Surrogate-model predictions

Q: What does ML-predicted HSE06 give for Zr interstitial in charge state +4 in GaN (wurtzite)?
A: The activation energy for migration is 1.78 eV.

Q: What does ML-predicted r2SCAN give for the S_O–V_O complex in charge state -2 in θ-Al2O3?
A: The energy barrier for diffusion (excluding formation) is 4.54 eV.